## LiGd(CO3)2 (P-1)
ML-r2SCAN results
elastic constant (C44): 38.2 GPa

## SrNdGaO4 (Cmcm)
ML-r2SCAN results
elastic constant (C44): 77.6 GPa

## SmPt4In (F-43m)
ML-r2SCAN results
elastic constant (C44): 71.2 GPa

## Se4Ru5V (P4/mmm)
ML-r2SCAN results
elastic constant (C44): 28.2 GPa

## Cr3Rh5 (Cmmm)
ML-r2SCAN results
elastic constant (C44): 166.7 GPa

## ScPd2Al5 (Immm)
ML-r2SCAN results
elastic constant (C44): 42.8 GPa

## In4Sn3O12 (P1)
ML-r2SCAN results
elastic constant (C44): 67.7 GPa

## rocksalt NbO (Fm-3m)
ML-r2SCAN+U results
elastic constant (C44): 106.8 GPa